Estimates, from a fitted model

For each compound: ML-estimated enthalpy of formation [eV/atom]; ML-estimated atomic volume [Å³]; ML-estimated microhardness [GPa]
cubic OTe (space group #216): -0.79, 18.94, 2.9
Y$_{3}$TeH$_{11}$: -0.58, 11.14, 3.6
AsOs$_{3}$: 0.12, 14.33, 9
Gd$_{0.9}$Ho$_{0.1}$Sb: -1.24, 29.9, 2.9
HfAl1.79Zn1.21: -0.44, 16.63, 3.9
CeK$_{4}$S$_{4}$: -1.68, 30.2, 1.3
Sr$_{3}$O$_{4}$: -2.72, 16.31, 4.5
AlN$_{0.93}$As$_{0.07}$: -1.54, 11.05, 16
Li$_{3}$InF$_{6}$: -3.03, 10.83, 2.2
Dy2Se2O: -2.77, 21.3, 4.1
CoAu2: 0.09, 15.07, 2.0
FeTeO4 (space group C2/m): -1.39, 12.17, 7.5
SrCl1.8I0.2: -2.77, 28.3, 0.59
NaCdF3: -2.62, 13.73, 1.2
zirconium(IV) bromide: -1.58, 33.3, 0.73
Ba$_{2}$Cu$_{3}$SbO$_{7}$: -1.79, 14.20, 5.4